Surrogate-model predictions

monoclinic HfO2, N on O's site next to a vacancy of Hf by ML-predicted HSE06 -> complex binding energy for total charge -2 2.39 eV
Si-I, interstitial Cr next to interstitial Na by surrogate HSE06 -> binding energy associated with Cr_i(+1) + Na_i(+1) → Cr_i–Na_i(+2) -0.18 eV